Learned estimates of DFT results for materials that may not exist.

ML-r2SCAN meta-GGA predicts that Sr3FeSN2 (space group P4/mmm) (at 300 K) has a median phonon group velocity (heat-carrying modes) of 2.57 km s⁻¹. ML-r2SCAN meta-GGA predicts that Ti2RuBe (space group C2/m) has a density of states at the Fermi level of 0.506 per eV per atom. ML-r2SCAN and r2SCAN+rVV10 predicts that tetragonal Au2BaTe2 (space group I4_1/amd, tetragonal) has a reflectance in the transparent region below the gap of 0.209. ML-HSE06 hybrid DFT predicts that monoclinic C14H9F5S2O2 (space group P2_1, monoclinic) has a predicted smallest direct band-gap energy E_g,dir of 4.24 eV.